formula, symmetry, system, method, lattice thermal conductivity at a grain size of 100 nm [W m⁻¹ K⁻¹]
Bi6MnSe10, R-3m, at 300 K, ML-r2SCAN+rVV10, 1.12
RbBaPaO4, I4mm, at 300 K, ML-r2SCAN, 1.92
CoTa3O9, C2/m, at 300 K, ML-r2SCAN, 5.7
Ba2LuHfHO5, P4/mmm, at 300 K, ML-r2SCAN, 3.23
Yb2Mo3O12, C2/c, at 300 K, ML-r2SCAN, 1.42
Te2SeO7, Pmn21, at 300 K, ML-r2SCAN+rVV10, 1.42
Ba7S10, R32, at 300 K, ML-r2SCAN+rVV10, 0.72
K6Rb12Mg2Be4O15, Pnma, at 300 K, ML-r2SCAN, 0.78
BeZrN2, Pna21, at 300 K, ML-r2SCAN, 6.7
SnScAgSe3, P21/m, at 300 K, ML-r2SCAN, 0.65
BaMgS11, Imm2, at 300 K, ML-r2SCAN, 0.66
Sr3ZnZr5O14, P321, at 300 K, ML-r2SCAN, 1.49